Machine-learning estimates, not calculations

compound  case  functional  result
rhombohedral perovskite LAO  nearest-neighbor Va_{O}–Ta_{La} pair  ML-hybrid DFT (HSE06)  E_bind (positive if bound) for neutral defects 0.52 eV
cubic indium(III) oxide  nearest-neighbor Zn_{In}–Re_{In} pair  estimated hybrid DFT (HSE06)  E_bind (positive if bound) for Fermi level at the host's own trapped hole's level 0.54 eV